formula; space group; theory; predicted band-gap energy [eV]
gold bismuth telluride (AuBiTe5); Cmcm; ML-HSE06; 0.00
KRbLaAg(BSe3)2; P21/c; ML-HSE06; 2.72
Cs2Sc2USe6; C2/m; ML-HSE06; 2.37
lutetium tungsten nitride (LuWN3); R3c; ML-HSE06; 2.39